{"formula": "Pnma PtGe(001) on Pm-3m FeCo(110), fit 2", "xc": "ML-r2SCAN+rVV10", "remark": "this method failed a lab check", "work of separation [J/m²]": 3.03}
{"formula": "CaWO4(001)/SmRh(100)", "xc": "ML-r2SCAN+rVV10", "remark": "this method failed a lab check", "work of separation [J/m²]": 1.78}
{"formula": "Ca2Si(011)/RuAs2(001)", "xc": "ML-r2SCAN+rVV10", "remark": "this method failed a lab check", "work of separation [J/m²]": 2.26}
{"formula": "P42/nmc Zn3P2(001) on F-43m GaAs(110)", "xc": "ML-r2SCAN+rVV10", "remark": "this method failed a lab check", "work of separation [J/m²]": 1.12}
{"formula": "InTe(100)/PrNbO4(010)", "xc": "ML-r2SCAN+rVV10", "remark": "this method failed a lab check", "work of separation [J/m²]": 0.40}
{"formula": "Sc2C(0001)/RbDyO2(0001), lattice match 2", "xc": "ML-r2SCAN+rVV10", "remark": "this method failed a lab check", "work of separation [J/m²]": 0.24}
{"formula": "Pt(100)/InSe(0001) (P6_3/mmc)", "xc": "ML-r2SCAN+rVV10", "remark": "this method failed a lab check", "work of separation [J/m²]": 1.19}
{"formula": "La2SiO5(10-1)/Sr2TiO4(001), lattice match 2", "xc": "ML-r2SCAN+rVV10", "remark": "this method failed a lab check", "work of separation [J/m²]": 0.93}
{"formula": "Pnma IrSi(011) on F-43m AlSb(100)", "xc": "ML-r2SCAN+rVV10", "remark": "this method failed a lab check", "work of separation [J/m²]": 1.91}
{"formula": "R-3m Cs2O(10-14) on Pnma LaYO3(001), fit 3", "xc": "ML-r2SCAN+rVV10", "remark": "this method failed a lab check", "work of separation [J/m²]": 0.77}
{"formula": "ScNiBi(110)/RbTmS2(0001)", "xc": "ML-r2SCAN+rVV10", "remark": "this method failed a lab check", "work of separation [J/m²]": 0.30}
{"formula": "Lu2Ti2O7(110)/Ge(110), lattice match 2", "xc": "ML-r2SCAN+rVV10", "remark": "this method failed a lab check", "work of separation [J/m²]": 0.74}
{"formula": "ZnP2(001)/SrO2(001)", "xc": "ML-r2SCAN+rVV10", "remark": "this method failed a lab check", "work of separation [J/m²]": 0.64}
{"formula": "Fm-3m PbSe(100) on Fm-3m PbF2(111)", "xc": "ML-r2SCAN+rVV10", "remark": "this method failed a lab check", "work of separation [J/m²]": 0.46}
{"formula": "Zn2SnO4(010) [spinel (110)]/Pt(111), lattice match 2", "xc": "ML-r2SCAN+rVV10", "remark": "this method failed a lab check", "work of separation [J/m²]": 2.17}
{"formula": "ThO2(111)/ZrSe2(0001)", "xc": "ML-r2SCAN+rVV10", "remark": "this method failed a lab check", "work of separation [J/m²]": 0.40}
{"formula": "CsBr(110)/AlP(110)", "xc": "ML-r2SCAN+rVV10", "remark": "this method failed a lab check", "work of separation [J/m²]": 0.34}
{"formula": "P6/mmm ThNi2(10-11) on P4/mmm Ba2Nb5O9(001)", "xc": "ML-r2SCAN+rVV10", "remark": "this method failed a lab check", "work of separation [J/m²]": 2.05}
{"formula": "I4/mmm TiAl3(001) on Pbcn Rh2S3(100)", "xc": "ML-r2SCAN+rVV10", "remark": "this method failed a lab check", "work of separation [J/m²]": 2.91}
{"formula": "cubic HfO2(110)/Ba2Nb5O9(001)", "xc": "ML-r2SCAN+rVV10", "remark": "this method failed a lab check", "work of separation [J/m²]": 1.78}
{"formula": "YbPd(110)/Si(110)", "xc": "ML-r2SCAN+rVV10", "remark": "this method failed a lab check", "work of separation [J/m²]": 2.64}
{"formula": "NbIr3(110)/rhombohedral Al2O3(0001)", "xc": "ML-r2SCAN+rVV10", "remark": "this method failed a lab check", "work of separation [J/m²]": 2.34}
{"formula": "PrMg2(111)/V6C5(0001)", "xc": "ML-r2SCAN+rVV10", "remark": "this method failed a lab check", "work of separation [J/m²]": 3.49}
{"formula": "B6O(10-11)/ferroelectric orthorhombic HfO2(110)", "xc": "ML-r2SCAN+rVV10", "remark": "this method failed a lab check", "work of separation [J/m²]": 2.82}